Calculated results with some random noise added

{"formula": "3C-CSi", "sg": "F-43m", "case": "complex formed by a C-on-Si antisite and an O-on-C substitution (CSi–OC)", "xc": "approximate HSE06", "remark": "at or just beyond a band edge in HSE06", "transition level above valence band (+1/0) [eV]": 2.61}
{"formula": "alpha-Al2O3", "case": "complex formed by a F-on-O substitution and a Ga-on-Al substitution (FO–GaAl)", "xc": "approximate HSE06", "remark": "some electrons of Ga_Al(-2) may be the host's own", "binding energy (positive if they attract) (F_O(+1) + Ga_Al(-2) → F_O–Ga_Al(-1)) [eV]": 1.67}
{"formula": "wurtzite OZn", "case": "complex formed by a Li-on-Zn substitution and a S-on-O substitution (LiZn–SO)", "xc": "approximate HSE06", "remark": "Li_Zn probably holds its hole too weakly here; the host may rearrange around S_O(+2)", "binding energy (positive if they attract) (Li_Zn(-1) + S_O(+2) → Li_Zn–S_O(+1)) [eV]": 1.84}
{"formula": "polar orthorhombic HfO2", "sg": "Pca21", "case": "complex formed by an Al-on-Hf substitution and an Al-on-Hf substitution (AlHf–AlHf)", "xc": "approximate HSE06", "remark": "the host may rearrange around Al_Hf–Al_Hf(0)", "transition level above valence band (0/-2) [eV]": 1.98}